Values estimated by a neural network for materials that may not exist (not calculations)

ML-r²SCAN predicts that a neutral O vacancy in Sn2GeO4 in P4122 (O-rich) has a formation enthalpy of 3.91 eV.
ML-r²SCAN predicts that Sn₃Sc₄ in I-43d has an enthalpy of formation of -0.73 eV atom⁻¹.
ML-HSE gives MoVS in Pmma a predicted band gap Eg of 0.00 eV.
ML-r²SCAN predicts that Ir₂Gd₃ in R-3 has an enthalpy of formation of -0.77 eV atom⁻¹.
ML-r2SCAN+rVV10 predicts that the (122) surface of Na7AgGe4Te4S8 in P-1 has a surface energy σ of 0.35 J/m^2.
ML-r2SCAN+rVV10 predicts that SnCNH glass (atomic ratio Sn:C:N:H = 32:30:35:3, 2.540 g/cc) (remark: a learned potential made the glass) has an E_form of 0.03 eV atom⁻¹.
ML-r²SCAN gives ZrRhAlO₅ in Cc an effective mass of electrons of 1.75 mₑ.
ML-r2SCAN+U+rVV10 predicts that B6FeO8 in Fm-3m has an enthalpy of formation of -2.10 eV atom⁻¹.
ML-r2SCAN+rVV10 gives orthorhombic ZnCl₂(100)/cubic antiperovskite Ca₃PN(110) (remark: this method failed a lab check) an ideal work of separation of 1.63 J/m^2.
ML-r2SCAN+rVV10 predicts that P-3m1 MgI2(0001) on F-43m SiGe(110) (remark: this method failed a lab check) has an ideal work of separation of 0.20 J/m^2.
ML-r2SCAN+rVV10 predicts that CsSrBi in P4/nmm has a mean κ_lat at 300 K with no phonon–isotope scattering (r2SCAN phonon BTE) of 0.87 W/mK.
ML-r²SCAN predicts that SnSr₆Ge₂ in Immm has a predicted band gap Eg of 0.00 eV.